CaRuGe₂ (calcium ruthenium germanide) (#11) was studied in ML-r²SCAN, where its shear modulus G equals 40.5 GPa.

Ti₅Ga₃O (titanium gallium oxide) (#193) was studied in ML-r²SCAN, where its predicted bandgap energy equals 0.00 eV.

Within ML-r2SCAN+rVV10 with HSE06 band edges, a PbSe(110)/AlInAs₂(100) [zincblende (110)] heterostructure is found to have a valence band lineup (PbSe measured from AlInAs₂) of -0.05 eV.

Within ML-r2SCAN and HSE06, Nb4Ga2SO14F (P21/c) is found to have a static dielectric constant κ of 20.6.

Within ML-r²SCAN, amorphous Ga₀.₅₆Zr₀.₄₄O₁.₇₂ (remark: a learned potential made the glass) is found to have a static dielectric constant ε_0 of 16.4.

Al0.8125Ga0.1875Sb/GaSb on AlAs0.1875Sb0.8125(110) was studied in ML-HSE06+SOC (remark: this method failed a lab check), where its valence band lineup (Al₀.₈₁₂₅Ga₀.₁₈₇₅Sb measured from GaSb) equals -0.35 eV.

amorphous Si81Hf10Mg9 oxide was studied in ML-r²SCAN (remark: a learned potential made the glass), where its static dielectric constant ε_0 equals 5.08.

Hf₂Ga₃ on a diamond(110) substrate was studied in ML-r2SCAN with HSE06 band edges (remark: this method failed a lab check), where its n-type SBH equals 4.28 eV.

Within ML-r²SCAN, LaTi₂VClO₇ (#12) (300 K) is found to have a lattice thermal conductivity without isotope scattering of 3.3 W/m·K.

Within ML-r2SCAN+rVV10, C₉H₉Br₃ (#2) is found to have a bulk modulus B_0 of 11.3 GPa.

BeAl2Te2Se2 (R-3m) was studied in ML-HSE06+D3, where its ΔH_f equals -0.70 eV atom⁻¹.

ScInTl₂O₆ (scandium indium thallium oxide) (#33) was studied in ML-r²SCAN, where its predicted bandgap energy equals 1.07 eV.